{"formula": "Zr16Cd3H24C11N2O22", "sg": "P-1, triclinic", "xc": "ML-r²SCAN+rVV10", "bulk modulus divided by modulus of rigidity": 1.99}
{"formula": "Ir8 Ru1", "sg": "I4/mmm, tetragonal", "xc": "ML-r2SCAN meta-GGA", "bulk modulus divided by modulus of rigidity": 1.53}